formula & symmetry & theory & result \\
\hline
PtMnLa2N & P4/mmm, no. 123 & ML-DFT (r2SCAN) & formation energy per atom -1.1 eV/atom \\
GaCr3(210) & Pm-3n, no. 223 & ML-DFT (r2SCAN) & workfunction 4.3 eV \\